Estimated by a model fitted to DFT

estimated HSE06 hybrid DFT run on hafnon (HfSiO4), Mn_Si–K_Si pair (remark: shallow levels aren't counted) finished: transition level ε(-3/-2) measured from the VBM = 3.16 eV
ML-predicted HSE06 hybrid DFT run on baddeleyite (ZrO2), N_i–Ba_Zr pair (remark: shallow levels aren't counted) finished: transition level ε(-4/-3) measured from the VBM = 4.18 eV
ML-HSE06 hybrid DFT run on zinc-blende GaAs (F-43m), Ag on Ga's site next to interstitial Co finished: pair binding energy for (Ag_Ga–Co_i)^-1 from Ag_Ga^-2 + Co_i^+1 (energy cost of separating the pair) = 0.83 eV
surrogate HSE06 hybrid DFT run on 4H-SiC (P63mc), Ga on Si's site next to interstitial Cu finished: pair binding energy for neutral pair from neutral constituents (energy cost of separating the pair) = 3.3 eV
ML-predicted HSE06 hybrid DFT run on CuAu-I ordered InGaAs2, Cu_i–V_Ga pair, an ordered alloy finished: pair binding energy for (V_Ga–Cu_i)^-2 from V_Ga^-3 + Cu_i^+1 (energy cost of separating the pair) = 1.61 eV
ML-estimated r2SCAN meta-GGA run on AlAs (F-43m), P migration by the interstitial mechanism, zinc-blende, charge -1 finished: migration barrier = 0.95 eV
ML-predicted r2SCAN meta-GGA run on ZnO, vanadium diffusing interstitially, net charge +5 finished: migration barrier = 1.54 eV
ML-HSE06 hybrid DFT run on HfO2 (Pca21), Lu on Hf's site next to Sr on Hf's site finished: pair binding energy for (Lu_Hf–Sr_Hf)^0 from Lu_Hf^-1 + Sr_Hf^+1 (energy cost of separating the pair) = 0.4 eV
surrogate HSE06 hybrid DFT run on InGaZnO4 (P2/m), O_i–S_O pair, an ordered alloy (remark: shallow levels aren't counted) finished: transition level ε(0/+2) measured from the VBM = 1.6 eV
ML-HSE06 hybrid DFT run on HfZrO4 (Pc), Zr_i–Sc_Hf pair, an ordered alloy (remark: shallow levels aren't counted) finished: transition level ε(-1/0) measured from the VBM = 4.62 eV
surrogate HSE06 hybrid DFT run on 2H-WSe2, Ta_W–Ca_W pair finished: pair binding energy for (Ca_W–Ta_W)^-1 from Ca_W^0 + Ta_W^-1 (energy cost of separating the pair) = 0.3 eV
ML-HSE06 hybrid DFT run on Si, Ge_Si–Ag_Si pair finished: pair binding energy for EF at the CBM (energy cost of separating the pair) = 0.09 eV
ML-predicted HSE06 hybrid DFT run on MgO, Cl_i–Sn_Mg pair (remark: shallow levels aren't counted) finished: transition level ε(+1/+2) measured from the VBM = 3.14 eV
ML-estimated HSE06 hybrid DFT run on cubic Sc2O3, C_i–N_O pair finished: pair binding energy for EF at the CBM (energy cost of separating the pair) = -0.34 eV
surrogate HSE06 hybrid DFT run on h-BN, C_i–Ca_B pair (remark: shallow levels aren't counted) finished: transition level ε(0/+1) measured from the VBM = 2.14 eV
estimated HSE06 hybrid DFT run on bixbyite In2O3 (Ia-3), F on O's site next to Te on O's site finished: pair binding energy for (F_O–Te_O)^+3 from F_O^+1 + Te_O^+2 (energy cost of separating the pair) = -0.31 eV
surrogate HSE06 hybrid DFT run on α-quartz SiO2, Na_i–Sb_Si pair finished: pair binding energy for (Sb_Si–Na_i)^+1 from Sb_Si^0 + Na_i^+1 (energy cost of separating the pair) = 0.37 eV
ML-estimated HSE06 hybrid DFT run on zinc-blende ZnSe (F-43m), B on Zn's site next to interstitial Be finished: pair binding energy for EF at the CBM (energy cost of separating the pair) = 1.28 eV
ML-r2SCAN meta-GGA run on InP (F-43m), Pt migration by the interstitial mechanism, zinc-blende, charge +1 finished: migration barrier = 0.61 eV
estimated HSE06 hybrid DFT run on α-Al2O3, La_Al–B_Al pair (remark: shallow levels aren't counted) finished: transition level ε(-4/-2) measured from the VBM = 8.04 eV
ML-predicted HSE06 hybrid DFT run on GaN, Be_i–Si_Ga pair finished: pair binding energy for EF at the VBM (energy cost of separating the pair) = -0.97 eV
ML-HSE06 hybrid DFT run on diamond-cubic C, diffusion of the Si_C-V_C complex, net charge 0 finished: migration barrier = 8.5 eV
estimated r2SCAN meta-GGA run on GaSb, F diffusing interstitially, singly negative finished: migration barrier = 0.91 eV
ML-predicted HSE06 hybrid DFT run on molybdenite (MoS2) (P6_3/mmc), Mn_i–Ta_Mo pair (remark: shallow levels aren't counted) finished: transition level ε(0/+1) measured from the VBM = 1.27 eV
ML-predicted HSE06 hybrid DFT run on ceria (CeO2), Y_Ce–Si_Ce pair finished: pair binding energy for neutral pair from neutral constituents (energy cost of separating the pair) = 0.59 eV
estimated HSE06 hybrid DFT run on A-La2O3, P_O–C_La pair finished: pair binding energy for (C_La–P_O)^-4 from C_La^-3 + P_O^-1 (energy cost of separating the pair) = 1.77 eV
ML-estimated HSE06 hybrid DFT run on zinc-blende SiGe, Pt_Si–In_Ge pair, an ordered alloy finished: pair binding energy for neutral pair from neutral constituents (energy cost of separating the pair) = 0.89 eV
ML-predicted r2SCAN meta-GGA run on Ir, diffusion of the P_Ir-V_Ir complex finished: migration barrier = 1.61 eV
ML-predicted HSE06 hybrid DFT run on β-Ga2O3 (C2/m), B on Ga's site next to Be on Ga's site (remark: shallow levels aren't counted) finished: transition level ε(0/+1) measured from the VBM = 0.78 eV
surrogate HSE06 hybrid DFT run on AlN, Ar diffusing interstitially, net charge 0 finished: migration barrier = 0.89 eV
surrogate HSE06 hybrid DFT run on rhombohedral YOF, Sn diffusing interstitially, net charge +4 finished: migration barrier = 2.4 eV
ML-HSE06 hybrid DFT run on β-Si3N4, Li_i–B_Si pair finished: pair binding energy for EF at midgap (energy cost of separating the pair) = 1.13 eV